Surrogate-model predictions

estimated r2SCAN+rVV10 predicts that HfH<sub>2</sub>(101) [I4/mmm] on MgB<sub>2</sub>(10-10) [P6/mmm] has a W<sub>sep</sub> of 3.6 J/m2.
estimated r2SCAN+rVV10 gives Co(111) [Fm-3m] on NiB(010) [Cmcm] a W<sub>sep</sub> of 3.8 J/m2.
estimated r2SCAN+rVV10 predicts that Pd(110) [Fm-3m] on FeAs<sub>2</sub>(101) [Pnnm] (remark: this method failed a lab check: work of separation) has a W<sub>sep</sub> of 3.1 J/m2.
estimated r2SCAN+rVV10 gives SrIn<sub>2</sub>P<sub>2</sub>(0001) [P6<sub>3</sub>/mmc] on GeTe(111) [Fm-3m] a W<sub>sep</sub> of 1 J/m2.
estimated r2SCAN+rVV10 gives Ba<sub>3</sub>MgNb<sub>2</sub>O<sub>9</sub>(0001) [P-3m1] on Ge<sub>2</sub>ON<sub>2</sub>(100) [Cmc2<sub>1</sub>] a W<sub>sep</sub> of 1.3 J/m2.
estimated r2SCAN+rVV10 predicts that Ag(110) [Fm-3m] on Co<sub>3</sub>O<sub>4</sub>(110) [Fd-3m] (remark: this method failed a lab check: work of separation) has a W<sub>sep</sub> of 1.7 J/m2.
estimated r2SCAN+rVV10 predicts that RuAl(100) [Pm-3m] on SrSnO<sub>3</sub>(010) [Pnma] (remark: this method failed a lab check: work of separation) has a W<sub>sep</sub> of 3.1 J/m2.
estimated r2SCAN+rVV10 predicts that In(101)/TaN-terminated Ta<sub>2</sub>N(10−11) (remark: this method has passed no lab check, and failed one on pairs that react) has a W<sub>sep</sub> of 1.9 J/m2.